According to ML-r2SCAN and HSE06, Ba2CuTeO6 in I4/mmm has a maximum polar-mode LO frequency ω_LO of 717 cm-1.
At the ML-r2SCAN meta-GGA level, Ca2LaNbN4 in Pmn21 shows a maximum polar-mode LO frequency ω_LO of 788 cm-1.
According to ML-r2SCAN+U and HSE06, MnSnCl4 in P-1 has a maximum polar-mode LO frequency ω_LO of 285 cm-1.
At the ML-r2SCAN+U and HSE06 level, CaBi2NiO5 in Immm shows a maximum polar-mode LO frequency ω_LO of 651 cm-1.
At the ML-r2SCAN+rVV10 and r2SCAN level, TaCu₃Te₂Se₂ in Cmm2 shows a maximum polar-mode LO frequency ω_LO of 280 cm-1.
At the ML-r2SCAN+U and HSE06 level, HfAc₃N₇ in C222₁ shows a maximum polar-mode LO frequency ω_LO of 1203 cm-1.
At the ML-r2SCAN+U and HSE06 level, Cr₂Ga₂Si₃WO₁₆ in P2/c shows a maximum polar-mode LO frequency ω_LO of 1099 cm-1.
At the ML-r2SCAN+rVV10 and r2SCAN level, Pt₃Rb₂S₄ in Fmmm shows a maximum polar-mode LO frequency ω_LO of 349 cm-1.
According to ML-r2SCAN and r2SCAN+rVV10, CaBa₅Se₆ in C2/m has a maximum polar-mode LO frequency ω_LO of 197 cm-1.
According to ML-r2SCAN and r2SCAN+rVV10, LaDyO2Cl2 in P4mm has a maximum polar-mode LO frequency ω_LO of 568 cm-1.
At the ML-r2SCAN+rVV10 and HSE06 level, AgRuO₅P in C2/m shows a maximum polar-mode LO frequency ω_LO of 1124 cm-1.
According to ML-r2SCAN meta-GGA, AgSr₂Ba₂Sb₃ in P6₃/mmc has a maximum polar-mode LO frequency ω_LO of 154 cm-1.
According to ML-r2SCAN+U and HSE06, SnMn₂Ca₂O₈ in C2/m has a maximum polar-mode LO frequency ω_LO of 714 cm-1.
According to ML-r2SCAN+rVV10 and r2SCAN, MgSb₂Te₂S₅ in P2₁/m has a maximum polar-mode LO frequency ω_LO of 366 cm-1.
At the ML-r2SCAN+U and HSE06 level, CoTe2O5 in Pbcn shows a maximum polar-mode LO frequency ω_LO of 810 cm-1.
At the ML-r2SCAN and r2SCAN+rVV10 level, Sc₂RbBr₇ in P1̄ shows a maximum polar-mode LO frequency ω_LO of 327 cm-1.
At the ML-r2SCAN meta-GGA level, CuRaO₂ in C2 shows a maximum polar-mode LO frequency ω_LO of 610 cm-1.
At the ML-r2SCAN and HSE06 level, Cu₃In₂V₄O₁₆ in P2₁/c shows a maximum polar-mode LO frequency ω_LO of 992 cm-1.
At the ML-r2SCAN and r2SCAN+rVV10 level, In₂ZnThSiTe₄S₄ in P3̄m1 shows a maximum polar-mode LO frequency ω_LO of 493 cm-1.
According to ML-r2SCAN+U and HSE06, InFe₂As₃O₁₂ in P1̄ has a maximum polar-mode LO frequency ω_LO of 972 cm-1.
At the ML-r2SCAN and r2SCAN+rVV10 level, TaCu₃S₂Se₂ in Cmm2 shows a maximum polar-mode LO frequency ω_LO of 409 cm-1.
At the ML-r2SCAN+rVV10 and PBEsol+U level, VBi₂Se₄ in C2/m shows a maximum polar-mode LO frequency ω_LO of 228 cm-1.
According to ML-r2SCAN meta-GGA, BaGdZnNbO6 in P1 has a maximum polar-mode LO frequency ω_LO of 762 cm-1.
At the ML-r2SCAN+rVV10 and HSE06 level, brushite CaHPO₄·2H₂O shows a maximum polar-mode LO frequency ω_LO of 3557 cm-1.